Nb2WRh (space group P4/mmm) was studied in ML-r2SCAN, where its interband imaginary permittivity ε″ at 5 eV equals 17.6. Within ML-r2SCAN, Zn16IrZr2 (space group R3m) is found to have a charge-current spin polarization P_j of -2 %. Within ML-r²SCAN+U+rVV10, VON (space group Pmmn) is found to have a molecular-field ordering temperature of 99 K. Sn2CaRa3O6 (space group P-3m1) was studied in ML-r2SCAN, where its in-plane (ab) hole effective mass equals 0.77 m0. Within ML-r2SCAN, HfRa3Ge2O9 (space group P21/c) is found to have a highest lattice vibrational frequency of 858 cm-1. Within ML-r2SCAN, Ga5RuPt4 (space group I4mm) is found to have an interband imaginary permittivity ε″ at 1.5 eV of 20.7. Within ML-r2SCAN, Zr2W2Cs3N8 (space group P-4) is found to have an average volume per atom of 21.4 Å3/atom. YNiPd (space group Imma) was studied in ML-r2SCAN, where its wavelength at the reflectance minimum equals 535 nm. the C (111) (Fd-3m)/BaCu2S2 (101) (Pnma) heterojunction was studied in ML-r²SCAN+rVV10 with HSE06 band edges, where its CBO (film − the substrate) equals 2.51 eV. RhCoHoP2 (space group I-4m2) was studied in ML-r2SCAN (remark: 4f moments left out), where its degree of spin polarisation at the Fermi energy equals 7 %. Within ML-r2SCAN, BiAg8Ba3 (space group R3m) is found to have an interband imaginary permittivity ε″ at 1 eV of 35.8. Cu2Fr3O8 (space group R-3m) was studied in ML-r²SCAN+U, where its charge-current spin polarization P_j equals -22 %. CuN2H6I2 (space group R3) was studied in ML-r²SCAN+rVV10 shifted to the HSE06 gap, where its long-wavelength refractive-index anisotropy equals 0.143. Within ML-r2SCAN, Au5Sr6Ge (space group Immm) is found to have a wavelength at the reflectance minimum of 430 nm. AlFe4Ta2Si (space group P4/mmm) was studied in ML-r2SCAN, where its energy of cohesion equals 5.61 eV/atom. Sn3CuCe (space group I4mm) was studied in ML-r2SCAN, where its average volume per atom equals 24.6 Å3/atom. MoB2O6 (space group C2/c) was studied in ML-r²SCAN+rVV10 and r²SCAN, where its ω_LO,max equals 1448 cm-1. FeH2Br2 (space group Cccm) was studied in ML-r²SCAN+U+rVV10, where its estimated min. direct gap equals 2.70 eV. SrAcSnP3O12 (space group R-3) was studied in ML-r²SCAN+U and HSE06, where its total infrared intensity equals 12850 km/mol. Al2MnBe2Li2O7 (space group P3m1) (temperature: 300 K) was studied in ML-r²SCAN+U, where its cutoff frequency for 90% of the phonon heat transport equals 336 cm-1. Within ML-r²SCAN+U shifted to the HSE06 gap, NaCoH2GaP2O9 (space group P21/c) is found to have a direct absorption onset at α = 10 μm⁻¹ of 7.15 eV. Ta4Cs6Te25 (space group C2/c) was studied in ML-r²SCAN+rVV10 shifted to the HSE06 gap, where its direct absorption onset at α = 10 μm⁻¹ equals 1.81 eV. Ti2Ce2Mg3 (space group Cmmm) was studied in ML-r2SCAN, where its interband imaginary permittivity ε″ at 2 eV equals 23.8. SnNiSc4O (space group Cmcm) was studied in ML-r2SCAN, where its energy of cohesion equals 5.11 eV/atom.